Machine-learning estimates, not calculations

| compound | functional | remark | ideal work of separation (W_sep) [J/m2] |
|---|---|---|---|
| tetragonal Mo₂B (211) on cubic PbS (110) | ML-predicted r2SCAN+rVV10 | this method failed a lab check: work of separation | 2.01 |